Compound & Method & Electron barrier [eV] \\
\hline
CuPd (110)/Y2SiO5 (001) stack & ML-r2SCAN+rVV10 with HSE06 band edges & 3.76 \\
Hf (0001)/BaO (001) stack & ML-r2SCAN+rVV10 with HSE06 band edges & -0.07 \\
La (111)/polar orthorhombic hafnia-type ZrO2 (100) stack & ML-r2SCAN+rVV10 with HSE06 band edges & 0.97 \\
Pd (111)/Sb2O3 (100) stack & ML-r2SCAN+rVV10 with HSE06 band edges & 1.61 \\
Na (110)/rutile-type TiO2 (100) stack & ML-r2SCAN+rVV10 with HSE06 band edges & 0.17 \\
Ir (111)/KCl (110) stack & ML-r2SCAN+rVV10 with HSE06 band edges & 3.27 \\
Bi (0001)/NaF (110) stack & ML-r2SCAN+rVV10 with HSE06 band edges & 4.17 \\
Ir (111)/ZnGa2O4 (001) stack & ML-r2SCAN+rVV10 with HSE06 band edges & 1.54 \\
Rh(111) on In2O3(0001) (corundum structure) & ML-r2SCAN+rVV10 with HSE06 band edges & 0.15 \\
Ba (110)/MgO (110) stack & ML-r2SCAN+rVV10 with HSE06 band edges & 2.16 \\
Cu (111)/rutile-type TiO2 (101) stack & ML-r2SCAN+rVV10 with HSE06 band edges & 0.42 \\
Ag (001)/α-cristobalite-type SiO2 (001) stack & ML-r2SCAN+rVV10 with HSE06 band edges & 3.43 \\
CuZn(110) on CdF2(111) (fluorite structure) & ML-r2SCAN+rVV10 with HSE06 band edges & 0.43 \\
Ag (111)/CaTiO3 (100) stack & ML-r2SCAN+rVV10 with HSE06 band edges & 0.29 \\
Cu (001)/Zr-ended CaZrO3 (010) stack & ML-r2SCAN+rVV10 with HSE06 band edges & 2.17 \\
V (110)/B2O3 (01−11) stack & ML-r2SCAN+rVV10 with HSE06 band edges & 3.23 \\
Cr (110)/LiF (110) stack & ML-r2SCAN+rVV10 with HSE06 band edges & 5.23 \\
Au (001)/Li2O (111) stack & ML-r2SCAN+rVV10 with HSE06 band edges & 5.16 \\
Sn (100)/ZrSiO4 (100) stack & ML-r2SCAN+rVV10 with HSE06 band edges & 1.87 \\
Na(110) on MgAl2O4(001) (spinel structure) & ML-r2SCAN+rVV10 with HSE06 band edges & 1.74 \\
Pd (111)/CaZrO3 (001) stack & ML-r2SCAN+rVV10 with HSE06 band edges & 2.52 \\
AgMg(110) on Sc2Si2O7(111) (thortveitite structure) & ML-r2SCAN+rVV10 with HSE06 band edges & 1.51 \\
Al (001)/NaTaO3 (001) stack & ML-r2SCAN+rVV10 with HSE06 band edges & -0.08 \\
TiAl (101)/polar orthorhombic hafnia-type HfO2 (210) stack & ML-r2SCAN+rVV10 with HSE06 band edges & 1.85 \\